A machine-learned model estimated all of the following values to approximate the stated functional; they are not calculations or measurements. Some random noise has been added.

Note on a single Mn interstitial placed at the Gd$_3$Si$_5$-on-SiGe(001) interface (remark: an idealized interface): segregation energy per dopant atom with ML-estimated r2SCAN is about -2.7 eV.
Q: What is the ML-estimated HSE06 association energy (neutral defects, positive = bound) for Cr$_\text{i}$-Ag$_\text{i}$ in m-HfO$_{2}$? A: about 1.0 eV.
Note that the ML-estimated HSE06 pairing energy (neutral pair from neutral constituents, isolated defects minus complex) for Ag on Ge's site next to interstitial Ni in zinc-blende SiGe (F-43m, an ordered alloy) is about 1.5 eV.
Based on ML-estimated r2SCAN, the best-site segregation energy (interface minus semiconductor interior) for the Mg-on-Si substitution where Ru meets Si(111) (remark: an idealized interface) is estimated at -3.6 eV.
The work of adhesion (energy per area to part the interface into relaxed surfaces, leaving the impurity where the energy is lower) for BaO(001) (rock salt structure) coated with Pd(111), with C at a coverage of 2/3 ML at the boundary (remark: this method failed a lab check: a work of adhesion's change between two substrates), according to ML-estimated r²SCAN+rVV10, is 1.9 J/m².
The ML-estimated HSE06 binding energy (positive if they attract) (between neutral defects) for the zinc-hafnium pair (Zn_Si–Hf_i) in Si (silicon) is 2.7 eV.
This section concerns Yb$_3$Si$_5$ on Ge(001) with Sn at a site normally held by Ge at the interface (remark: an idealized interface), whose segregation energy per atom (most stable interface position minus a position inside the semiconductor) in ML-estimated r2SCAN is 0.1 eV.
Q: What is the ML-estimated HSE06 E_bind for neutral defects (energy released on pairing) for the Cr_i-Pd_i complex in magnesium monoxide (MgO)? A: 2.83 eV.
Going by ML-estimated r2SCAN, the relaxed work of separation (cost per unit area of detaching the film, with the impurity on the more favourable face) for the Sb(0001)/Mo-ended SrMoO$_3$(001) (cubic perovskite structure) boundary decorated with F at a dose of 9.6e14 cm^-2 (remark: not checked against measurements) should be 0.0 J/m².
We consider the Ag_Si-Fe_i complex in 3C-SiC, for which the ML-estimated HSE06 binding energy (positive if they attract) (between neutral defects) is 2.8 eV.
Property: bulk-to-interface transfer energy (dopant energy at the best interface site minus that in the semiconductor); system: interstitial Ni sitting between the Pd$_2$As film and the Si(001) surface (remark: an idealized interface); ML-estimated r2SCAN value: -1.3 eV.
Based on ML-estimated r²SCAN+rVV10, the work of separation (relaxed, with the impurity staying on whichever surface gives the lower energy) for Pt(111) on SnO$_2$(101) (rutile structure) with an amount of O equivalent to 2/3 ML where the two meet (remark: this method failed a lab check: a work of adhesion's change between two substrates) is estimated at 1.16 J/m².
Q: What is the ML-estimated r2SCAN bulk-to-interface transfer energy (dopant energy at the best interface site minus that in the semiconductor) for a substitutional S atom at the plane of contact between Sc$_{0.6}$La$_{0.4}$O$_{1.5}$ and Si(001) (remark: an idealized interface; a learned potential made the glass)? A: -1.5 eV.
For reference, the ML-estimated r2SCAN interface segregation energy for an extra Ni atom between lattice sites at the junction of ZrPt$_3$ (relaxed from COD 1522858) and Ge(110) (remark: an idealized interface) is about -1.3 eV.
The ML-estimated HSE06 prediction for the binding energy (positive if they attract) (between neutral defects) of an interstitial zinc atom paired with niobium on a lattice site in α-Ge is 1.4 eV.
